Approximate values from a learned model.

CaLaPtCu (space group Amm2, #38)
functional: ML-r²SCAN
daylight transmittance of a 10 nm film: 37.0 %

ZrNb2InB5 (space group P21/m, #11)
functional: ML-r²SCAN
daylight transmittance of a 10 nm film: 21.4 %

Nb3W2Mo (space group Imma, #74)
functional: ML-r²SCAN
daylight transmittance of a 10 nm film: 20.2 %

V5RuSi2 (space group P-4m2, #115)
functional: ML-r²SCAN
daylight transmittance of a 10 nm film: 12.7 %

ThZr2CrB6 (space group P1)
functional: ML-r²SCAN
daylight transmittance of a 10 nm film: 23.6 %

La2Mg2Rh4Si (space group I4/mmm)
functional: ML-r²SCAN
daylight transmittance of a 10 nm film: 26.2 %

ScCu5In7 (space group C2/m, #12)
functional: ML-r²SCAN
daylight transmittance of a 10 nm film: 13.5 %

PtHfNiCu (space group F-43m, #216)
functional: ML-r²SCAN
daylight transmittance of a 10 nm film: 29.5 %

Ho3Cu2Ge3 (space group Cmcm, #63)
functional: ML-r²SCAN
daylight transmittance of a 10 nm film: 27.9 %

Ca2Au3Sn (space group Pmm2)
functional: ML-r²SCAN
daylight transmittance of a 10 nm film: 36.1 %

Rh3SbTe2 (space group P63/mmc, #194)
functional: ML-r2SCAN+rVV10
daylight transmittance of a 10 nm film: 28.1 %

Pr7Co6Al7 (space group P4/mbm)
functional: ML-r²SCAN
daylight transmittance of a 10 nm film: 20.4 %